Neural-network predictions for materials that may not exist.

formula  symmetry  functional  estimated least direct gap slope with log volume [eV]
SrCaMnTe₃  #63  ML-r²SCAN+rVV10  1.77
ordered Sr₂Ge₀.₅Sn₀.₅  #166  ML-r²SCAN  0.97
Mg₉Tl₂GaFe₉Ni₆O₃₃  #8  ML-r²SCAN+rVV10  0.53
SrGaRuO6  C2  ML-r²SCAN+U  0.30
Cs₂PdF₆  #225  ML-r²SCAN  0.28
K₂NaAl₂₇O₄₂  #61  ML-r²SCAN  -6.73
C₆H₆BO₆SZn  #11  ML-r²SCAN+rVV10  1.17
sodium tetrathiovanadate (Na₃VS₄)  #62  ML-r²SCAN+rVV10  0.32
Cs₂TeCl₂F₄  #15  ML-r²SCAN  0.98
C₁₃H₁₉ClO₃  #5  ML-r²SCAN+rVV10  0.77
ScRhCl₆  #5  ML-r²SCAN  0.36
TlGaCoIrCl₁₀  #11  ML-r²SCAN+U  0.44
BiZnPO  R-3m  ML-r²SCAN  -1.80
C₄H₁₀ClIO₃  #1  ML-r²SCAN+rVV10  0.21
ordered Zn₀.₂₅Cd₀.₇₅SnGeO₅  #15  ML-r²SCAN  -6.16
K₂PbS₂  #2  ML-r²SCAN+rVV10  0.33
Mg₂Mn₂VO₅  #71  ML-r²SCAN+U  -3.30
BiV₃(PO₄)₆  #146  ML-r²SCAN  -1.29
CaZrN₂  #141  ML-r²SCAN  2.27
Th₂HfSe₆  #162  ML-r²SCAN  2.57
zinc orthotitanate (Zn₂TiO₄)  #74  ML-r²SCAN  1.21
SrSnSbWO₈  #18  ML-r²SCAN+rVV10  0.20